# Output of a DFT surrogate for known or invented materials (not calculations)

| crystal | space group | system | functional | remark | result |
|---|---|---|---|---|---|
| β-Al0.5Ga1.5O3/β-Al1.25In0.25Ga0.5O3 on β-Ga2O3(010) | - | - | an ML model of a dielectric-dependent hybrid+SOC | this method failed a lab check | CBM of β-Al1.25In0.25Ga0.5O3 relative to β-Al0.5Ga1.5O3 0.27 eV |
| SiTe2(01-11) (P-3m1)/Al(111) (Fm-3m) interface | - | - | ML-r²SCAN+rVV10 | this method failed a lab check | interface separation energy 1.12 J m-2 |
| RbTbSe2(11-20) (R-3m) with a CoGe(001) (C2/m) overlayer, lattice match 2 | - | - | ML-r²SCAN+rVV10 with HSE06 band edges | this method failed a lab check; 4f levels left out | Ec − EF at the interface 0.94 eV |
| Hg0.5625Cd0.4375Te/CdTe (substrate: Zn0.0625Mg0.9375Te(001)) | - | - | ML-HSE06+SOC | this method failed a lab check | VBM of Hg0.5625Cd0.4375Te relative to CdTe 0.28 eV |
| AIS | #122 | Dy substituting for Ag | ML-r²SCAN with HSE06 band edges | further charges may be stable; 4f levels left out | trap level Et − Ev (+1/0) 1.45 eV |
| R-3m LaCuO2(01-12) on P21 AsS2(100) | - | - | ML-r²SCAN+rVV10 | this method failed a lab check | interface separation energy 0.54 J m-2 |
| Ca5Sb2As2 | Cmce | - | ML-GW (G₀W₀@r²SCAN) | - | predicted band gap 1.14 eV |
| Ca4P6O19 | P-1 | - | ML-DFT-r2SCAN | without LO-TO splitting | highest phonon wavenumber at q = 0 (without LO–TO splitting) 1278 cm⁻¹ |